# Predictions of a model fitted to DFT for real and hypothetical materials (not simulated directly)

InxGa1−xAs (x = 0.625)/In0.5Al0.3125Ga0.1875P heterojunction on GaAs(001) | ML-HSE06 with spin–orbit coupling (remark: this method failed a lab check) | hole barrier from the first layer into the second 0.87 eV
Al0.875Ga0.125As/Al0.8125Ga0.1875As on InP(001) | ML-HSE06 with spin–orbit coupling (remark: this method failed a lab check) | hole barrier from the first layer into the second -0.03 eV
InxGa1−xSb (x = 0.3125)/Zn0.5Cd0.5Se0.375Te0.625 heterojunction on GaSb(001) | ML-HSE06 with spin–orbit coupling (remark: this method failed a lab check) | hole barrier from the first layer into the second 0.99 eV
AlxGa1−xN (x = 0.1875)/In0.3125Al0.1875Ga0.5N heterojunction on AlN(0001) | ML-HSE06 with spin–orbit coupling (remark: this method failed a lab check) | hole barrier from the first layer into the second -0.44 eV
AlSb/In0.4375Al0.5625As0.9375Sb0.0625 heterojunction on In0.125Ga0.875As(001) | ML-HSE06 with spin–orbit coupling (remark: this method failed a lab check) | hole barrier from the first layer into the second 0.74 eV
MgxZn1−xO (x = 0.3125)/AlxGa1−xN (x = 0.5625) heterojunction on GaN(0001) | ML-HSE06 with spin–orbit coupling (remark: this method failed a lab check) | hole barrier from the first layer into the second 0.17 eV
AlP1−xSbx (x = 0.4375)/CdxMg1−xS (x = 0.1875) heterojunction on Si0.25Ge0.75(001) | ML-HSE06 with spin–orbit coupling (remark: this method failed a lab check) | hole barrier from the first layer into the second 2.39 eV
AlxGa1−xAs (x = 0.875)/InxAl1−xP (x = 0.0625) heterojunction on In0.0625Al0.9375P(001) | ML-HSE06 with spin–orbit coupling (remark: this method failed a lab check) | hole barrier from the first layer into the second 0.71 eV
GaN/In0.125Al0.375Ga0.5N heterojunction on AlN(0001) | ML-HSE06 with spin–orbit coupling (remark: this method failed a lab check) | hole barrier from the first layer into the second 0.07 eV
Cd0.0625Mg0.9375S0.75Te0.25/Al0.75Ga0.25As0.875P0.125 heterojunction on InP(001) | ML-HSE06 with spin–orbit coupling (remark: this method failed a lab check) | hole barrier from the first layer into the second -1.07 eV
CdxMg1−xS (x = 0.1875)/InxAl1−xP (x = 0.125) heterojunction on ZnSe(001) | ML-HSE06 with spin–orbit coupling (remark: this method failed a lab check) | hole barrier from the first layer into the second -1.55 eV
InAs1−xPx (x = 0.4375)/InxAl1−xAs (x = 0.4375) heterojunction on GaSb(001) | ML-HSE06 with spin–orbit coupling (remark: this method failed a lab check) | hole barrier from the first layer into the second 0.00 eV
Al0.875Ga0.125Sb/Hg0.4375Cd0.5625Te on MgTe(001) | ML-HSE06 with spin–orbit coupling (remark: this method failed a lab check) | hole barrier from the first layer into the second 0.14 eV
GaAs1−xPx (x = 0.0625)/In0.3125Al0.5Ga0.1875As0.625P0.375 heterojunction on Al0.125Ga0.875As(001) | ML-HSE06 with spin–orbit coupling (remark: this method failed a lab check) | hole barrier from the first layer into the second 0.35 eV
Ge/Hg0.0625Mg0.9375S0.625Se0.375 heterojunction on GaAs(110) | ML-HSE06 with spin–orbit coupling (remark: this method failed a lab check) | hole barrier from the first layer into the second 2.41 eV
Si1−xGex (x = 0.9375)/Ge heterojunction on Si(001) | ML-HSE06 with spin–orbit coupling (remark: this method failed a lab check) | hole barrier from the first layer into the second -0.07 eV
In0.75Al0.25P/AlAs0.0625Sb0.9375 on In0.75Al0.25As(001) | ML-HSE06 with spin–orbit coupling (remark: this method failed a lab check) | hole barrier from the first layer into the second -0.71 eV
Al0.0625Ga0.9375As0.6875P0.3125/MgS heterojunction on GaAs(001) | ML-HSE06 with spin–orbit coupling (remark: this method failed a lab check) | hole barrier from the first layer into the second 2.44 eV
InAs/Si1−xGex (x = 0.25) heterojunction on In0.625Al0.375As(001) | ML-HSE06 with spin–orbit coupling (remark: this method failed a lab check) | hole barrier from the first layer into the second -0.11 eV
CdTe/HgS heterojunction on CdTe(110) | ML-HSE06 with spin–orbit coupling (remark: this method failed a lab check) | hole barrier from the first layer into the second 0.09 eV
Cd0.4375Mg0.5625S0.9375Se0.0625/AlxGa1−xP (x = 0.25) heterojunction on GaAs0.6875P0.3125(001) | ML-HSE06 with spin–orbit coupling (remark: this method failed a lab check) | hole barrier from the first layer into the second -1.37 eV
In0.3125Al0.25Ga0.4375As/InxAl1−xAs (x = 0.4375) heterojunction on InP(001) | ML-HSE06 with spin–orbit coupling (remark: this method failed a lab check) | hole barrier from the first layer into the second 0.23 eV
In0.125Al0.4375Ga0.4375Sb/In0.125Ga0.875Sb on InP(001) | ML-HSE06 with spin–orbit coupling (remark: this method failed a lab check) | hole barrier from the first layer into the second -0.19 eV
Zn0.3125Mg0.6875Te/AlAs0.5625Sb0.4375 on Cd0.375Mg0.625Te(110) | ML-HSE06 with spin–orbit coupling (remark: this method failed a lab check) | hole barrier from the first layer into the second -0.91 eV
Al0.375Ga0.625As0.5625Sb0.4375/In0.4375Al0.5625As0.9375Sb0.0625 on GaSb(001) | ML-HSE06 with spin–orbit coupling (remark: this method failed a lab check) | hole barrier from the first layer into the second 0.36 eV
MgS1−xSex (x = 0.5625)/In0.4375Al0.5625As0.1875Sb0.8125 heterojunction on In0.75Al0.25As(001) | ML-HSE06 with spin–orbit coupling (remark: this method failed a lab check) | hole barrier from the first layer into the second -2.39 eV
In0.125Al0.875P/Al0.25Ga0.75As0.8125Sb0.1875 on GaP(001) | ML-HSE06 with spin–orbit coupling (remark: this method failed a lab check) | hole barrier from the first layer into the second -1.34 eV
ZnxMg1−xS (x = 0.875)/GaAs1−xPx (x = 0.8125) heterojunction on Si(110) | ML-HSE06 with spin–orbit coupling (remark: this method failed a lab check) | hole barrier from the first layer into the second -1.37 eV
InxGa1−xP (x = 0.875)/AlAs heterojunction on InP(001) | ML-HSE06 with spin–orbit coupling (remark: this method failed a lab check) | hole barrier from the first layer into the second -0.03 eV
In0.75Al0.25As0.375Sb0.625/MgSe heterojunction on InP(001) | ML-HSE06 with spin–orbit coupling (remark: this method failed a lab check) | hole barrier from the first layer into the second 2.52 eV
Hg0.4375Zn0.5625S0.625Se0.0625Te0.3125/InP heterojunction on InP(001) | ML-HSE06 with spin–orbit coupling (remark: this method failed a lab check) | hole barrier from the first layer into the second 0.13 eV
MgS0.8125Se0.0625Te0.125/In0.0625Al0.125Ga0.8125As heterojunction on GaAs(001) | ML-HSE06 with spin–orbit coupling (remark: this method failed a lab check) | hole barrier from the first layer into the second -1.53 eV